Approximate values from a learned model for materials that may not exist.

We ran ML-r2SCAN+rVV10 on Hg1 K4 P2 in R$\bar{3}$m (remark: without LO-TO splitting) and found that its highest zone-center phonon frequency is 338 cm⁻¹.
We ran ML-r2SCAN+U on the (001) surface of Ni(BF4)F in C2/c (from the bulk band edges) and found that its ionization potential is 9.23 eV.
When K6NbTlAs4 in Pnma is calculated with ML-r2SCAN+rVV10, the predicted band gap is 1.42 eV.
When Al$_{2}$O$_{3}$ with an AuLa metal gate is calculated with ML-r2SCAN (remark: a learned potential made the glass), the unrelaxed work of separation is 2.47 J/m².
When Cs2 O4 Ru1 in Pnma is calculated with ML-r2SCAN, the electronic permittivity by r2SCAN is 3.10.
We ran ML-r2SCAN on Hf5 Mn1 S8 in C2/m and found that its plasma frequency is 2.50 eV.
We ran ML-RPBE on the (1 0 0) surface plane of Al3 In1 P4 in P$\bar{4}$3m and found that its adsorption energy of C by RPBE is 3.75 eV.
We ran ML-r2SCAN on Mg2ZrZn4 in Immm and found that its bulk modulus is 74 GPa.
We ran ML-r2SCAN on Mg1 Pd1 Rh1 Ti1 in F$\bar{4}$3m and found that its resistivity at 300 K is 27.6 μΩ cm.
When an ErGa$_{3}$/Ga$_{2}$AsP(110) Schottky contact is calculated with ML-r2SCAN with HSE06 band edges (remark: this method failed a lab check; 4f levels left out), the electron barrier is 1.01 eV.
We ran ML-r2SCAN+rVV10 on silicon-arsenic-selenium glass (42 at.% Si, 23 at.% As and 35 at.% Se) (remark: a learned potential made the glass) and found that its Young's modulus is 32.8 GPa.
When single-layer WS$_{2}$/Cu$_{3}$Au(111) is calculated with ML-r2SCAN+rVV10 with HSE06 band edges (remark: this method failed a lab check), the electron barrier is 0.60 eV.
When Au3 Ge2 Na1 in Imma is calculated with ML-r2SCAN, the plasma frequency is 4.07 eV.
When the interface of Si with GaAs, strained to Ge (110) is calculated with ML-HSE06 + SOC (remark: this method failed a lab check), the hole barrier from the first layer into the second is -0.06 eV.
We ran ML-HSE06 + SOC on the interface of AlAs$_{0.375}$Sb$_{0.625}$ with In$_{0.75}$Ga$_{0.25}$As, strained to InP (001) (remark: this method failed a lab check) and found that its electron barrier from the first layer into the second is -1.02 eV.
We ran ML-r2SCAN on the (1 0 0) surface plane of Ag1 F4 Li1 in Pbcm and found that its ionization potential is 9.18 eV.
We ran an ML model of the study of adsorption in HSE06 (starting from r2SCAN's structures) on the (0 0 1) surface plane of O4 Sc2 Sr1 in Pnma and found that its adsorption energy of H2O by HSE06 is -0.87 eV.
We ran ML-HSE06 on the (001) surface of Mn4SiTe2 in I4/mmm (from the bulk band edges) and found that its ionization potential is 5.40 eV.
We ran ML-r2SCAN+rVV10 with HSE06 band edges on a Bi-site vacancy ($\mathrm{V_{Bi}}$) in Bi1 Br12 Ho3 in P1 (remark: further charges may be stable; 4f levels left out) and found that its transition level above valence band (0/-1) is 1.30 eV.
When amorphous SiO2/HfO2 with an oxide layer of 75% Ta and 25% Po is calculated with ML-r2SCAN (remark: a learned potential made the glass; this method failed a lab check; the HfO2 is largely crystalline), the threshold shift is -0.675 V.
We ran ML-r2SCAN on O32 Pb1 Zr15 in P1 and found that its formation energy is -3.58 eV per atom.
We ran ML-r2SCAN on a neutral O vacancy in K2La6Zn5O16 in P21/c (O-rich) and found that its formation energy is 0.99 eV.
When C16H13BrO2 in Cc is calculated with ML-r2SCAN, the electronic permittivity is 3.03.
We ran ML-r2SCAN+rVV10 with HSE06 band edges on Fm-3m Cu(111) on Pmn21 Ag3PSe4(100), fit 2 (remark: this method failed a lab check) and found that its electron barrier is 0.44 eV.